None of the values below was calculated or measured; each is a machine-learned estimate of what the named method would yield. Some random noise has been added.

Method: ML-predicted HSE06; property: defect-pair binding energy (all species neutral, positive for attraction); structure: Se substituting for S in the first coordination shell of Bi on the W sublattice in bulk 2H-WS2; value: about 0.2 eV.
For a complex of Sn at a site normally held by Ga and Si at a site normally held by O at nearest-neighbour separation in Ga2O3 (remark: all defects neutral), ML-predicted HSE06 gives the defect-defect binding energy as about 0.6 eV.
Using ML-predicted HSE06, we find that the neutral-pair binding energy (positive when the pair is more stable than its separate neutral parts) for the Pt_i defect immediately neighbouring Cl on the C sublattice in C is about 4.09 eV.
For Be occupying one Mo site paired with an extra W atom on the monolayer at nearest-neighbour distance in monolayer MoS2, the binding energy (cost of moving the two defects far apart, all species neutral) expected from ML-predicted HSE06 is 4.8 eV.
